ML estimates for known or invented materials.

When GaMgAgO3 (#9) is calculated with ML-DD-RSH-CAM with spin-orbit coupling, the estimated Eg is 3.61 eV.